Surrogate-model predictions (not first-principles results):

With ML-r2SCAN with hybrid band edges, we obtain for TaO$_{1.82}$N$_{0.45}$ deposited on GaN (remark: a learned potential made the glass; this method failed a lab check) an electron barrier of 0.81 eV.
With ML-r2SCAN with hybrid band edges, we obtain for Mg$_{0.8}$Sc$_{0.2}$O$_{0.94}$N$_{0.1}$ deposited on SiGe (remark: a learned potential made the glass; this method failed a lab check) an electron barrier of 1.68 eV.
With ML-r2SCAN with hybrid band edges, we obtain for Mg$_{0.6}$Hf$_{0.4}$O$_{1.4}$ deposited on GaN (remark: a learned potential made the glass; this method failed a lab check) an electron barrier of 1.58 eV.
With ML-r2SCAN with hybrid band edges, we obtain for Lu$_2$Sr$_2$O$_5$ deposited on 4H-SiC (remark: a learned potential made the glass; this method failed a lab check) an electron barrier of -0.31 eV.
With ML-r2SCAN with hybrid band edges, we obtain for Ga$_{0.8}$Sc$_{0.2}$O$_{1.09}$N$_{0.27}$ deposited on SiGe (remark: a learned potential made the glass; this method failed a lab check) an electron barrier of 0.19 eV.
With ML-r2SCAN with hybrid band edges, we obtain for Mg$_{0.7}$Hf$_{0.3}$O$_{1.3}$ deposited on SiGe$_3$ (remark: a learned potential made the glass; this method failed a lab check) an electron barrier of 2.35 eV.
Calculations on TiO$_{1.71}$N$_{0.19}$ deposited on GaSb with ML-r2SCAN with hybrid band edges (remark: a learned potential made the glass; this method failed a lab check) yield an electron barrier of 0.61 eV.
Calculations on Ge$_{0.6}$Nb$_{0.4}$O$_{1.6}$N$_{0.4}$ deposited on GaN with ML-r2SCAN with hybrid band edges (remark: a learned potential made the glass; this method failed a lab check) yield an electron barrier of 0.86 eV.
Calculations on P$_2$O$_5$ deposited on Ga$_2$AsSb with ML-r2SCAN with hybrid band edges (remark: a learned potential made the glass; this method failed a lab check) yield an electron barrier of 4.14 eV.
With ML-r2SCAN with hybrid band edges, after melting in r2SCAN, we obtain for Sc$_2$Zr$_2$O$_7$ deposited on 1L WS$_2$ (remark: this method failed a lab check) an electron barrier of 1.88 eV.
With ML-r2SCAN with hybrid band edges, we obtain for amorphous Al0.5Tm0.5O1.29N0.14 on 4H-SiC (remark: a learned potential made the glass; this method failed a lab check; 4f levels left out) an electron barrier of 0.60 eV.
Calculations on Sr$_{0.7}$Zr$_{0.3}$O$_{1.3}$ deposited on Si with ML-r2SCAN with hybrid band edges, after melting in r2SCAN (remark: this method failed a lab check) yield an electron barrier of 1.25 eV.
Calculations on Tm$_{0.6}$Hf$_{0.4}$O$_{1.46}$N$_{0.16}$ deposited on Si with ML-r2SCAN with hybrid band edges (remark: a learned potential made the glass; this method failed a lab check; 4f levels left out) yield an electron barrier of 1.58 eV.
With ML-r2SCAN with hybrid band edges, we obtain for Y$_{0.6}$Hf$_{0.4}$O$_{1.7}$ deposited on Ga$_2$AsP (remark: a learned potential made the glass; this method failed a lab check) an electron barrier of 1.56 eV.
Calculations on amorphous Ti0.8B0.2O1.63N0.18 on GaN with ML-r2SCAN with hybrid band edges (remark: a learned potential made the glass; this method failed a lab check) yield an electron barrier of 0.66 eV.
With ML-r2SCAN with hybrid band edges, we obtain for Sc$_{0.6}$Al$_{0.4}$O$_{1.5}$ deposited on InSb (remark: a learned potential made the glass; this method failed a lab check) an electron barrier of 3.41 eV.
Calculations on Y$_{0.6}$Er$_{0.4}$O$_{1.5}$ deposited on 4H-SiC with ML-r2SCAN with hybrid band edges (remark: a learned potential made the glass; this method failed a lab check; 4f levels left out) yield an electron barrier of -0.13 eV.
With ML-r2SCAN with hybrid band edges, we obtain for amorphous La0.8Zr0.2S1.6 on Si3Ge (remark: a learned potential made the glass; this method failed a lab check) an electron barrier of 1.37 eV.
Calculations on amorphous Ta1O1.82N0.45 on 4H-SiC with ML-r2SCAN with hybrid band edges (remark: a learned potential made the glass; this method failed a lab check) yield an electron barrier of -0.08 eV.
Calculations on amorphous La0.8Al0.2O1.5 on monolayer MoSe2 with ML-r2SCAN with hybrid band edges (remark: a learned potential made the glass; this method failed a lab check) yield an electron barrier of 3.34 eV.
With ML-r2SCAN with hybrid band edges, we obtain for Zr$_{0.6}$Y$_{0.4}$O$_{1.8}$ deposited on 1L MoSe$_2$ (remark: a learned potential made the glass; this method failed a lab check) an electron barrier of 2.25 eV.
With ML-r2SCAN with hybrid band edges, we obtain for Si$_{0.9}$Al$_{0.1}$N$_{1.3}$ deposited on Si (remark: a learned potential made the glass; this method failed a lab check) an electron barrier of 1.57 eV.
With ML-r2SCAN with hybrid band edges, we obtain for La$_{0.7}$Si$_{0.3}$O$_{1.65}$ deposited on 4H-SiC (remark: a learned potential made the glass; this method failed a lab check) an electron barrier of 1.24 eV.
With ML-r2SCAN with hybrid band edges, we obtain for Zr$_x$Ti$_{1-x}$O$_2$ (x = 0.9) deposited on InAs (remark: a learned potential made the glass; this method failed a lab check) an electron barrier of 2.70 eV.
With ML-r2SCAN with hybrid band edges, we obtain for Al$_{0.8}$Ca$_{0.2}$O$_{1.4}$ deposited on InAs (remark: a learned potential made the glass; this method failed a lab check) an electron barrier of 3.59 eV.
Calculations on Si$_{0.7}$Nd$_{0.3}$O$_{1.85}$ deposited on 1L MoS$_2$ with ML-r2SCAN with hybrid band edges (remark: a learned potential made the glass; this method failed a lab check; 4f levels left out) yield an electron barrier of 2.92 eV.
With ML-r2SCAN with hybrid band edges, we obtain for NbO$_{1.82}$P$_{0.45}$ deposited on InP (remark: a learned potential made the glass; this method failed a lab check) an electron barrier of 1.44 eV.
With ML-r2SCAN with hybrid band edges, we obtain for Ge$_2$Tm$_2$O$_7$ deposited on 4H-SiC (remark: a learned potential made the glass; this method failed a lab check; 4f levels left out) an electron barrier of 0.19 eV.
With ML-r2SCAN with hybrid band edges, we obtain for amorphous Hf0.7Ge0.3O2 on 4H-SiC (remark: a learned potential made the glass; this method failed a lab check) an electron barrier of 0.83 eV.
Calculations on Si$_{0.9}$P$_{0.1}$O$_{2.05}$ deposited on 1L MoTe$_2$ with ML-r2SCAN with hybrid band edges (remark: a learned potential made the glass; this method failed a lab check) yield an electron barrier of 2.38 eV.
Calculations on Hf$_{0.9}$Zn$_{0.1}$O$_{1.9}$ deposited on 4H-SiC with ML-r2SCAN with hybrid band edges (remark: a learned potential made the glass; this method failed a lab check) yield an electron barrier of 0.80 eV.
Calculations on Al$_2$Sn$_2$O$_7$ deposited on 4H-SiC with ML-r2SCAN with hybrid band edges (remark: a learned potential made the glass; this method failed a lab check) yield an electron barrier of -1.23 eV.